| formula | space group | method | predicted min. direct gap (incl. SOC) [eV] |
|---|---|---|---|
| La2Te5O13 | P-1 | ML-r2SCAN+rVV10 | 3.56 |